Estimates, from a fitted model

For each compound: ML-estimated a-axis lattice constant [ångströms]; ML-estimated Debye temperature [K]
ZrN₂ (#194): 3.74, 710
Na₁₃Sb₄N₁₀Cl₃ (#225): 9.2, 330
AgIn₃Sb₂Te₂ (#115): 4.62, 180
Gd₃Y₂Fe₃O₁₂ (#230): 11.2, 470
Ti₀.₉₁Ta₀.₀₉ (#191): 7.0, 350
CrScCdO₄ (#227): 9.4, 470
Mn₃Au₀.₈In₀.₂N₀.₈₇ (#221): 4.10, 340
AuLiNiPt (#225): 5.17, 250
NaBaFeF₆ (#150): 7.2, 310
K₅Bi₂Au (#194): 6.28, 140
Sr₃Rh₇S₁₅ (#193): 8.4, 310
Nd₀.₉Tm₀.₁FeSbO (#129): 4.14, 280
NaSrP (P-62m): 7.9, 330
SrNiBi (#194): 4.42, 190
In₃Se₄ (#227): 9.6, 160
RbPS₃ (#152): 8.9, 170
Hf2GeC (P63/mmc): 3.27, 380
BaMnN₂ (#139): 4.87, 350
Y₂BiN (#129): 4.27, 250
TmPt₄B (#191): 5.32, 270
Ni₂FeIrO₆ (#148): 5.28, 440
Mn2.66IrRh4B2 (P4/mbm): 9.2, 340
K2MnBi2O6 (R-3m): 6.9, 260
BNa₆O₆Rb (#166): 8.3, 390